Surrogate-model predictions

wurtzite AlN (space group P63mc), substitutional C on the N sublattice paired with a Lu atom occupying an Al site by ML-HSE06 (remark: shallow levels aren't counted) → (+1/0) level measured from the valence band maximum 0.62 eV
Al2O3 (space group R-3c), Si_O-V_O pair [0], corundum by ML-HSE06 → activation energy for migration 3.37 eV